All results below come from a machine-learned surrogate that estimates what the named method would give; none is a calculation or measurement. Some random noise has been added.

For the Ge_Si substitutional defect at the interface between HfIr3 and Si(001) (remark: an idealized interface), the segregation energy per dopant atom expected from surrogate r2SCAN is 0.17 eV.
Modelling SiGe, ordered as zinc blende (the real alloy is random) with an interstitial Nb atom sitting right next to Pd occupying one Si site (remark: all defects neutral) with surrogate HSE06, one finds that the defect-pair binding energy is 1.9 eV.
With exchange and correlation described by surrogate HSE06, the binding energy of the added interstitial for Ni at an interstitial site added to a vacancy whose nearest neighbours include three Sn in germanium (remark: all defects neutral) is 2.2 eV.
For rock salt-type ZrC(001) coated with W(110), with 2.3e14 C atoms per square centimetre at the boundary (remark: this method has passed no lab check, and failed one on pairs that react), we find the surrogate r2SCAN+rVV10 work of adhesion (energy per area to part the interface into relaxed surfaces, leaving the impurity where the energy is lower) to be 3.82 J/m2.
Within surrogate r2SCAN, the work of separation (relaxed separated slabs minus the joined interface, per unit area, with the impurity on its preferred side) for a film of CuPd(110) on In2O3(110) (bixbyite structure) with 2.8e14 C atoms per square centimetre at the interface (remark: not checked against measurements) comes to 1.3 J/m2.
The predicted interstitial trapping energy for germanium containing W at an interstitial site attached to a cluster of four N substituted next to a vacancy (remark: all defects neutral), using surrogate HSE06, is about 3.2 eV.
If surrogate HSE06 is used for a monovacancy with two Ga and one B substituted in its first shell in Ge (Fd-3m), the resulting total association energy (energy released when the vacancy and all dopants come together, all species neutral) is about 1.1 eV.
Based on surrogate r2SCAN, the dopant segregation energy (best interface site relative to the semiconductor interior, negative if the interface is preferred) for one Nb atom in an interstitial position at the boundary between Si(111) and a film of NbGe2 (remark: an idealized interface) is estimated at -2.50 eV.
In the surrogate HSE06 description of the Ni_Si substitutional defect as a nearest neighbour of an interstitial Pd atom in SiC (P63mc) (remark: all defects neutral), the defect-defect binding energy is 4.2 eV.
For an overlayer of Au(111) on RuO2(101) (rutile structure) with C at 1/2 monolayer coverage at the buried interface (remark: not checked against measurements), surrogate r2SCAN gives the impurity-modified work of separation as 0.16 J/m².
According to surrogate r2SCAN, the minimum segregation energy (interface minus semiconductor interior, at the most favourable site) for a single Mo interstitial at the interface between ScSi and Si(111) (remark: an idealized interface) equals about -1.98 eV.
For an interface holding 8.4 atoms/nm² of H between W(110) and ScB2(10-11) (aluminium diboride structure) (remark: this method has passed no lab check, and failed one on pairs that react), the relaxed work of separation (impurity left on the energetically preferred surface) at the surrogate r2SCAN+rVV10 level of theory is 2.2 J/m2.
Property: cluster binding energy (isolated neutral vacancy and dopants minus the neutral cluster); system: a vacant site bordered by three P and one Al in substitutional positions in germanium; surrogate HSE06 value: about 4.58 eV.
We consider a complex of the Zn_i defect and Na at an interstitial site at nearest-neighbour separation in bulk 2H-WS2 (remark: all defects neutral), for which the surrogate HSE06 defect-pair binding energy is 0.9 eV.
The surrogate HSE06 pair binding strength (energy by which the neutral pair lies below its separate neutral constituents) for a single Sn atom replacing Ge with Pt occupying one Ge site as its nearest neighbour in germanium is 0.3 eV.
